Properties predicted by machine learning for materials that may not exist (not first-principles results)

Crystal, Theory, Interface energy [J/m²]
InGaP2(110)/Zr2Ni interface, ML-r²SCAN, -1.06